formula & symmetry & case & method & result \\
\hline
orthorhombic Sr$_3$Se$_2$S & Immm, #71 & - & ML-r2SCAN+rVV10 & tensile modulus 80 GPa \\
monoclinic Rh$_7$Ag$_3$P$_4$ & C2/m, #12 & - & ML-r²SCAN & absorption cross section per particle volume (C$_{abs}$/V) for a small sphere immersed in water, 400 to 700 nm 15.3 μm²/μm³ \\
monoclinic PdBa$_2$S$_4$ & P2/c, #13 & - & ML-r2SCAN+rVV10 shifted to the HSE06 gap & estimated onset energy in excess of the band gap E$_g$ 0.236 eV \\
orthorhombic YbSi$_2$F$_8$ & Fddd, #70 & - & ML-HSE06 & estimated direct gap E$_g$,dir with spin-orbit coupling included 2.27 eV \\
tetragonal In$_7$Pt$_2$Sc & I4/mmm, #139 & - & ML-r²SCAN & Im ε$_{inter}$ at ħω = 2 eV 25.2 \\
monoclinic Mn$_4$TiCoO$_{12}$ & C2, #5 & - & ML-r2SCAN+U & logarithmic volume derivative of the magnetic moment 0.34 \\
Sc4AsP3 & Cmmm & - & ML-r²SCAN & minimum plasma frequency 2.54 eV \\
orthorhombic SnCa$_3$H$_2$ & Cmcm, #63 & 300 K & ML-r²SCAN & κ$_L$ along c 3.13 W m⁻¹ K⁻¹ \\